Calculated results with some random noise added

Compound & Symmetry & System & Functional & Remark & Result \\
\hline
Si & - & (C_Si–N_i) defect complex & approximate hybrid DFT (HSE06) & - & complex binding energy for C_Si^{×} + N_i^{×} ⇌ (C_Si-N_i)^{×} (> 0 is attractive) 0.74 eV \\
4H-SiC & - & (v_Si–F_i) defect complex & approximate hybrid DFT (HSE06) & v_Si–F_i can rearrange into a lower defect; v_Si can rearrange into a lower defect & complex binding energy for v_Si^{×} + F_i′ ⇌ (v_Si-F_i)′ (> 0 is attractive) 3.25 eV \\
monoclinic HfO2 & P2_1/c & (C_O–Nb_Hf) defect complex & approximate hybrid DFT (HSE06) & - & complex binding energy for neutral defects (> 0 is attractive) 2.14 eV \\
α-quartz SiO2 & - & (F_O–Sn_Si) defect complex & approximate hybrid DFT (HSE06) & the host may rearrange around F_O–Sn_Si(-1) & complex binding energy for E_F at the CBM (> 0 is attractive) 1.2 eV \\